ordered Hg0.25Cd0.75S (P-43m), fluorine atom occupying a sulfur lattice site, under the most favorable growth conditions for the defect | ML-r²SCAN+rVV10 with HSE06 band edges (remark: further charges may be stable) | formation energy with Fermi level in mid gap: 0.67 eV